Within ML-r²SCAN, SnFeCu2Se4 in #121 (at 300 K) is found to have a lattice contribution to thermal conductivity in the isotopically pure limit of 6.6 W m-1 K-1. Ga2ScN3 in #36 was studied in ML-r²SCAN, where its isotope-pure κph at T = 300 K, averaged over directions (BTE, r2SCAN) equals 48 W m-1 K-1.